Machine-learning estimates, not calculations

formula & method & W_sep [J m⁻²] \\
\hline
NbAs(101) (I41md)/AcH2(111) (Fm-3m) interface & ML-estimated r²SCAN+rVV10 & 2.1 \\